Approximate values: calculated results with some random noise added.

The approximate r²SCAN data give the segregation energy (from the interior of GaN) for In0.25Ga0.75N on (0001) GaN with P substitution for N at the interface (2.85 × 10¹⁴ atoms per square centimeter) as -0.45 eV.
The approximate HSE06 number for the segregation energy (from the interior of Si0.75Ge0.25) of interstitial H at the Si0.75Ge0.25/Si(110) interface (1.19 × 10¹⁴ atoms per square centimeter) (remark: the alloy is an ordered stand-in) is about 0.0 eV.
Q: What is the approximate r²SCAN segregation energy (from the interior of In0.5Al0.5P) for In0.5Al0.5P on (001) In0.5Ga0.5P with Se substitution for P at the interface (1.55 × 10¹⁴ atoms per square centimeter)? A: about -0.1 eV.
In the case of substitutional In on Ge or Si sites at the Ge/Si0.25Ge0.75(001) interface (1.59 × 10¹⁴ atoms per square centimeter) (remark: the alloy is an ordered stand-in), the segregation energy (from the interior of Ge) from approximate r²SCAN is about 0.11 eV.
The approximate r²SCAN data give the segregation energy (from the interior of Ge) for the Ge/Si(110) heterostructure with an interfacial Ge or Si atom replaced by Sn (1.59 × 10¹⁴ atoms per square centimeter) as about -0.05 eV.
For interstitial O at the Si0.75Ge0.25/Si(001) interface (0.84 × 10¹⁴ atoms per square centimeter) (remark: the alloy is an ordered stand-in; a nearly equal site gives another shift), the approximate r²SCAN segregation energy (from the interior of Si0.75Ge0.25) is 0.1 eV.
In the approximate r²SCAN description of Pb incorporated on Ge or Si sites at the boundary between the Si0.5Ge0.5 layer and the underlying Si(111) (1.95 × 10¹⁴ atoms per square centimeter) (remark: the alloy is an ordered stand-in), the segregation energy (from the interior of Si0.5Ge0.5) is about 0.0 eV.
In the approximate HSE06 description of nitrogen occupying germanium or silicon sites at the interface of silicon grown on (001)-oriented Si0.75Ge0.25 (1.66 × 10¹⁴ atoms per square centimeter) (remark: another sort of site lies lower; the alloy is an ordered stand-in; a nearly equal site gives another shift), the segregation energy (from the interior of Si0.75Ge0.25) is about -0.1 eV.
The segregation energy (from the interior of Al0.5Ga0.5As) that approximate r²SCAN assigns to Al0.5Ga0.5As on (001) GaAs with Se substitution for As at the interface (0.78 × 10¹⁴ atoms per square centimeter) is about 0.08 eV.
The predicted segregation energy (from the interior of GaAs) for AlAs on (001) GaAs with Sb substitution for As at the interface (0.78 × 10¹⁴ atoms per square centimeter), using approximate r²SCAN, is 0.01 eV.
The segregation energy (from the interior of Si) that approximate r²SCAN assigns to In incorporated on Ge or Si sites at the boundary between the Si0.75Ge0.25 layer and the underlying Si(001) (0.84 × 10¹⁴ atoms per square centimeter) (remark: the alloy is an ordered stand-in) is -0.1 eV.
